Machine-learning estimates, not calculations

Task: estimate the ML-predicted r²SCAN+rVV10 result for tetragonal FePt(101) on top of tetragonal TmOI(001) (remark: this method failed a lab check: work of separation).
Answer: work of separation 0.68 J/m²